## TaAl3 deposited on InAs(100)
ML-r2SCAN with HSE06 band edges results
remark: this method failed a lab check
electron barrier: -0.5 eV

## IrGe deposited on AlGaSb2(001)
ML-r2SCAN with HSE06 band edges results
remark: this method failed a lab check
electron barrier: 0.5 eV

## Y5Ge3 deposited on 4H-SiC(000-1)
ML-r2SCAN with HSE06 band edges results
remark: this method failed a lab check
electron barrier: 2.0 eV

## ErSb deposited on GaN(10-10)
ML-r2SCAN with HSE06 band edges results
remark: this method failed a lab check; 4f levels left out
electron barrier: 0.8 eV

## Nb3In deposited on AlN(000-1)
ML-r2SCAN with HSE06 band edges results
remark: this method failed a lab check
electron barrier: 1.9 eV

## VIr deposited on diamond(110)
ML-r2SCAN with HSE06 band edges results
remark: this method failed a lab check
electron barrier: 4.2 eV

## Ti3Pt5 on BP(001)
ML-r2SCAN with HSE06 band edges results
remark: this method failed a lab check
electron barrier: 1.2 eV

## ScNiGa2 deposited on N-terminated diamond(110)
ML-r2SCAN with HSE06 band edges results
remark: this method failed a lab check
electron barrier: 2.5 eV

## Sc3RuC4 deposited on GaP(100)
ML-r2SCAN with HSE06 band edges results
remark: this method failed a lab check
electron barrier: 0.9 eV

## MoSi2 deposited on H-terminated diamond(100)
ML-r2SCAN with HSE06 band edges results
remark: this method failed a lab check
electron barrier: 4.9 eV

## MoRh3 deposited on H-terminated diamond(110)
ML-r2SCAN with HSE06 band edges results
remark: this method failed a lab check
electron barrier: 4.8 eV

## YSb deposited on Ge(100)
ML-r2SCAN with HSE06 band edges results
remark: this method failed a lab check
electron barrier: 0.3 eV